Crystal & Space group & Method & Elastic shear modulus [GPa] \\
\hline
Sr4GeSe6 & R-3c & ML-DFT (r2SCAN) & 22.5 \\
Cu$_{3}$CdF$_{8}$ & C2/m & ML-r²SCAN+U & 24.3 \\
YSc$_{3}$Cd$_{2}$SiGe$_{3}$ & Cmcm & ML-DFT (r2SCAN) & 51 \\
VRe$_{2}$O$_{9}$ & Cmc2$_{1}$ & ML-r²SCAN+U+rVV10 & 21.6 \\
C$_{5}$H$_{4}$N$_{4}$O & P2$_{1}$/c & ML-DFT (r2SCAN) & 6.5 \\
ordered CuSb$_{0.5}$As$_{0.5}$ & Amm2 & ML-DFT (r2SCAN) & 24.6 \\
Ho2Te4O11 & C2/c & ML-DFT (r2SCAN) & 42.6 \\
Tl$_{2}$Mg$_{3}$Cl$_{8}$ & C2/m & ML-r²SCAN+rVV10 & 8.6 \\